# Output of a DFT surrogate for real and hypothetical materials (not first-principles results)

Task: estimate the ML-r2SCAN shifted to the HSE06 gap result for the radium magnesium hydride Ra2MgH6 [Cmce].
Answer: direct absorption coefficient at 589 nm 0.0 per μm